# Neural-network predictions for known or invented materials

[ML-LDA] cubic NiN₂ in Pa-3: B_0 = 257 GPa
[ML-r2SCAN] rhombohedral Pt₂RhGa in R-3m: B_0 = 233 GPa
[ML-r2SCAN] tetragonal Y₄CSb₂ in I4/mmm: B_0 = 74 GPa
[ML-r2SCAN+rVV10] Hg4Rh in I4/m: B_0 = 69 GPa